crystal & symmetry & system & functional & remark & mid-gap defect formation energy in the most favourable chemical-potential limit [eV] \\
\hline
Bi$_{3}$O$_{2}$S$_{3}$ & I4/mmm & interstitial N ($\mathrm{N_{i}}$) & an ML model of the study of a defect (r2SCAN+rVV10, against HSE06's band edges) & further charges may be stable & 3.50 \\